According to ML-r²SCAN, Au₂RhCu₂Al₂CaBa₄ (Cm) has a bulk modulus B of 29 GPa. According to ML-r²SCAN+rVV10, TlTmS2 (P-43m) has a formation energy of -1.7 eV per atom. According to ML-r²SCAN, AgMgLaF6 (P-31c) has a conduction-band effective mass of 0.6 m₀. At the ML-r²SCAN+rVV10 with HSE06 band edges level, trigonal MgCl₂(0001) covered by SnSe(010) [Cmcm] shows a VBM of the film relative to the substrate of 4.7 eV. At the ML-r²SCAN on a learned potential's paths level, vacancy-mediated S self-diffusion in In₃S₄ (Fd3̄m) (path: the easiest) shows a migration energy ΔEm of 0.9 eV. At the ML-r²SCAN level, amorphous Ba₀.₉₃Te₀.₀₄Ti₀.₀₃O₁.₀₇ (remark: a learned potential made the glass) shows a low-frequency dielectric constant of 18. According to ML-r²SCAN, amorphous Sn₀.₆₉Ga₀.₂₈Zn₀.₀₃O₁.₈₃ (remark: a learned potential made the glass) has a low-frequency dielectric constant of 14. According to ML-r²SCAN, TiGa₂SrN₄ (101̄2) (P3₁21) has an ionisation energy of 4.0 eV.